Estimated by a model fitted to DFT

zinc-blende ZnS in F-43m, O on S's site next to Sr on Zn's site; ML-HSE06 hybrid DFT; binding energy for O_S^{×} + Sr_Zn^{×} ⇌ (O_S-Sr_Zn)^{×} (positive if bound) 0.79 eV
BN in F-43m, Mg on B's site next to interstitial K; ML-predicted HSE06 hybrid DFT; binding energy for EF = Ev + Eg/2 (positive if bound) 1.2 eV
4H-SiC in P63mc, #186, P_C-v_C pair; surrogate HSE06 hybrid DFT; binding energy for P_C^{•} + v_C′′ ⇌ (P_C-v_C)′ (positive if bound) 1.9 eV
monoclinic HfO2 in P21/c, #14, P_O-Fe_i pair; ML-HSE06 hybrid DFT; binding energy for P_O^{×} + Fe_i^{•} ⇌ (P_O-Fe_i)^{•} (positive if bound) 1.52 eV
α-quartz SiO2, Be_Si-C_i pair; surrogate HSE06 hybrid DFT; binding energy for Be_Si^{×} + C_i^{••} ⇌ (Be_Si-C_i)^{••} (positive if bound) 4.23 eV
hexagonal La2O3 in P-3m1, Y on La's site next to interstitial F; ML-predicted HSE06 hybrid DFT; binding energy for Y_La^{×} + F_i^{×} ⇌ (Y_La-F_i)^{×} (positive if bound) 0.19 eV
GaSb, As_Sb-Ga_Sb pair; ML-estimated HSE06 hybrid DFT; binding energy for neutral pair from neutral constituents (positive if bound) 0.15 eV
Si, Bi_Si-Co_i pair; ML-HSE06 hybrid DFT; binding energy for p-type limit, EF = Ev (positive if bound) -0.42 eV
HfZrO4 in Pc, Cd on Hf's site next to Zn on Zr's site, an ordered alloy; ML-predicted HSE06 hybrid DFT; binding energy for Cd_Hf^{×} + Zn_Zr^{×} ⇌ (Cd_Hf-Zn_Zr)^{×} (positive if bound) 1.01 eV
hafnon (HfSiO4), Ge_Hf-Na_i pair; estimated HSE06 hybrid DFT; binding energy for Ge_Hf′′ + Na_i^{•} ⇌ (Ge_Hf-Na_i)′ (positive if bound) 1.61 eV
GaN, Be_Ga-Sb_Ga pair; ML-predicted HSE06 hybrid DFT; binding energy for neutral pair from neutral constituents (positive if bound) 3.79 eV
tetragonal SrTiO3, Al_Ti-Zr_Sr pair; ML-estimated HSE06 hybrid DFT; binding energy for Al_Ti′ + Zr_Sr^{••} ⇌ (Al_Ti-Zr_Sr)^{•} (positive if bound) 0.09 eV